Machine-learning estimates, not calculations

Within estimated HSE, the beryllium-vacancy pair (Be_i–V_O) in baddeleyite (ZrO2) (remark: shallow levels aren't counted) is found to have a (2+/0) charge transition level above the VBM of 4.4 eV.
Within ML-HSE, the tellurium-gallium pair (Te_N–Ga_N) in Si2N2O (space group Cmc21, orthorhombic) (remark: shallow levels aren't counted) is found to have a (−/3−) charge transition level above the VBM of 6.08 eV.
The iron-boron pair (Fe_i–B_Y) in cubic Y2O3 was studied in ML-predicted HSE (remark: shallow levels aren't counted), where its (3+/2+) charge transition level above the VBM equals 1.41 eV.
A defect pair of a nickel interstitial and potassium at the zinc position in zinc-blende ZnTe was studied in surrogate HSE (remark: shallow levels aren't counted), where its (0/−) charge transition level above the VBM equals 0.91 eV.
Hf on Sn's site next to interstitial Cr in alpha-SnO (space group P4/nmm) was studied in ML-estimated HSE (remark: shallow levels aren't counted), where its (2+/+) charge transition level above the VBM equals 0.47 eV.
B on C's site next to Re on Si's site in 4H-SiC (space group P63mc) was studied in surrogate HSE (remark: shallow levels aren't counted), where its (2+/+) charge transition level above the VBM equals 0.79 eV.
The zinc-tungsten pair (Zn_La–W_La) in A-type La2O3 was studied in ML-estimated HSE (remark: shallow levels aren't counted), where its (2−/3−) charge transition level above the VBM equals 4.75 eV.
Within estimated HSE, the selenium-beryllium pair (Se_O–Be_Al) in rhombohedral perovskite LaAlO3 (remark: shallow levels aren't counted) is found to have a (5+/3+) charge transition level above the VBM of 0.55 eV.
The molybdenum-arsenic pair (Mo_Hf–As_Hf) in zircon-type HfSiO4 was studied in ML-estimated HSE (remark: shallow levels aren't counted), where its (4−/5−) charge transition level above the VBM equals 7.06 eV.
Ca on Al's site next to interstitial N in wurtzite AlN (space group P63mc) was studied in ML-HSE (remark: shallow levels aren't counted), where its (−/2−) charge transition level above the VBM equals 3.42 eV.
The manganese-gallium pair (Mn_i–Ga_Zn) in zincite (ZnO) was studied in ML-estimated HSE (remark: shallow levels aren't counted), where its (+/0) charge transition level above the VBM equals 2.51 eV.
Within estimated HSE, the hydrogen-cobalt pair (H_i–Co_i) in monoclinic HfO2 (space group P21/c, monoclinic) (remark: shallow levels aren't counted) is found to have a (3+/2+) charge transition level above the VBM of 2.45 eV.
Within estimated HSE, the palladium-arsenic pair (Pd_Ge–As_Si) in zinc blende SiGe (space group F-43m, cubic) (compositionally ordered alloy) (remark: shallow levels aren't counted) is found to have a (0/−) charge transition level above the VBM of 0.65 eV.
P on O's site next to Sb on Ge's site in rutile GeO2 (space group P42/mnm) was studied in surrogate HSE (remark: shallow levels aren't counted), where its (6+/4+) charge transition level above the VBM equals 0.69 eV.
The hafnium-silver pair (Hf_Si–Ag_Si) in α-quartz SiO2 (space group P3221, trigonal) was studied in ML-predicted HSE (remark: shallow levels aren't counted), where its (−/2−) charge transition level above the VBM equals 3.66 eV.
Within ML-estimated HSE, the vacancy-rhenium pair (V_N–Re_B) in h-BN (space group P63/mmc, hexagonal) (remark: shallow levels aren't counted) is found to have a (+/0) charge transition level above the VBM of 2.75 eV.
The carbon-boron pair (C_Mo–B_Mo) in 2H-MoS2 was studied in estimated HSE (remark: shallow levels aren't counted), where its (0/−) charge transition level above the VBM equals 0.32 eV.
Within ML-predicted HSE, the nitrogen-cobalt pair (N_i–Co_i) in diamond cubic Si (space group Fd-3m, cubic) (remark: shallow levels aren't counted) is found to have a (+/0) charge transition level above the VBM of 0.19 eV.
Within ML-estimated HSE, Sc on Si's site next to Y on Si's site in beta-Si3N4 (space group P63/m) (remark: shallow levels aren't counted) is found to have a (−/2−) charge transition level above the VBM of 1.64 eV.
Within ML-estimated HSE, the lithium-barium pair (Li_i–Ba_In) in c-In2O3 (remark: shallow levels aren't counted) is found to have a (+/0) charge transition level above the VBM of 0.52 eV.
Within estimated HSE, the carbon-nickel pair (C_i–Ni_Sc) in cubic Sc2O3 (space group Ia-3, cubic) (remark: shallow levels aren't counted) is found to have a (4+/3+) charge transition level above the VBM of 0.02 eV.
Ge on Ga's site next to interstitial Ni in wurtzite GaN (space group P63mc) was studied in estimated HSE (remark: shallow levels aren't counted), where its (2+/+) charge transition level above the VBM equals 1.23 eV.
As on O's site next to Ta on Zn's site in InGaZnO4 (space group P2/m) (an ordered alloy) was studied in ML-HSE (remark: shallow levels aren't counted), where its (8+/6+) charge transition level above the VBM equals 0.31 eV.
Within ML-estimated HSE, the oxygen-iodine pair (O_P–I_P) in zinc blende InP (space group F-43m, cubic) (remark: shallow levels aren't counted) is found to have a (3+/2+) charge transition level above the VBM of 0.59 eV.